Values estimated by a neural network for materials that may not exist:

orthorhombic ZrAsZnIn in Pmmm by ML-r2SCAN meta-GGA → crystallographic density Dx 7.42 g cm⁻³
cubic SeMoO6 in Fm-3m by ML-DFT (PBEsol) → crystallographic density Dx 5.00 g cm⁻³
orthorhombic Cs4U3Se10 in Pmn2_1 by ML-r²SCAN+rVV10 → crystallographic density Dx 5.83 g cm⁻³
monoclinic Rb3GdI6 in C2 by ML-r²SCAN+rVV10 → crystallographic density Dx 4.00 g cm⁻³
monoclinic Ca3O2(O2) in C2/m by ML-r2SCAN meta-GGA → crystallographic density Dx 3.18 g cm⁻³
monoclinic Pd3PtHf6 in P2_1/m by ML-r2SCAN meta-GGA → crystallographic density Dx 13.8 g cm⁻³
orthorhombic ZrIrCu in Cmcm by ML-DFT (PBEsol) → crystallographic density Dx 12.1 g cm⁻³
monoclinic Fe6Co3CuSiC2 in Pm by ML-r2SCAN meta-GGA → crystallographic density Dx 7.68 g cm⁻³
trigonal Ti3Ag2AuBN2 in P-3m1 by ML-r2SCAN meta-GGA → crystallographic density Dx 8.61 g cm⁻³
triclinic C5H11F2O3V in P-1 by ML-r²SCAN+rVV10 → crystallographic density Dx 1.80 g cm⁻³
MgTaO4 in P2/c by ML-HSE06 hybrid DFT → crystallographic density Dx 6.77 g cm⁻³
monoclinic La3NTe3 in P2_1/c by ML-r²SCAN+rVV10 → crystallographic density Dx 6.16 g cm⁻³